Values estimated by a neural network for known or invented materials (not calculations):

Zn2MgReS6 in Fm-3m was studied in ML-r²SCAN, where its mean atomic volume equals 20.2 Å^3/atom.
Within ML-r²SCAN, NaIn(SeO4)2 in C2/m, #12 is found to have a mean atomic volume of 14.2 Å^3/atom.
HfZr2Ag6Se9 in P-1, #2 was studied in ML-r²SCAN, where its mean atomic volume equals 23.7 Å^3/atom.
YSrRuGe2 in I-4m2, #119 was studied in ML-r²SCAN, where its mean atomic volume equals 22.6 Å^3/atom.
Within ML-r²SCAN+rVV10, ordered Al0.5Ga0.5Rh3 in Pm-3m, #221 is found to have a mean atomic volume of 13.6 Å^3/atom.
TlY2SnTe4 in R-3m, #166 was studied in ML-r²SCAN+rVV10, where its mean atomic volume equals 33.5 Å^3/atom.
S2AgZn3 in Cm was studied in ML-r²SCAN+rVV10, where its mean atomic volume equals 18.2 Å^3/atom.
Within ML-r²SCAN, SrNiPt4 in Pmma, #51 is found to have a mean atomic volume of 17.8 Å^3/atom.
Ga2Ag2TeSeS2 in P-1 was studied in ML-r²SCANh, where its mean atomic volume equals 24.8 Å^3/atom.
Within ML-r²SCAN+U, Ni7VO16 in P-3m1 is found to have a mean atomic volume of 10.5 Å^3/atom.
Y2NiSe in Cmcm, #63 was studied in ML-r²SCAN, where its mean atomic volume equals 22.2 Å^3/atom.
Within ML-r²SCAN+rVV10, Cu3IrF24 in P42/mmc, #131 is found to have a mean atomic volume of 12.6 Å^3/atom.
Within ML-r²SCAN, ZnFeGaO4 in Imma, #74 is found to have a mean atomic volume of 10.5 Å^3/atom.
Within ML-r²SCAN+D4, U2SiGeSe2 in R-3, #148 is found to have a mean atomic volume of 24.2 Å^3/atom.
Lu2Th3Mn2Si6 in C2, #5 was studied in ML-r²SCAN+rVV10, where its mean atomic volume equals 20.1 Å^3/atom.
Within ML-r²SCAN, La2PdGe in P4/mmm, #123 is found to have a mean atomic volume of 25.5 Å^3/atom.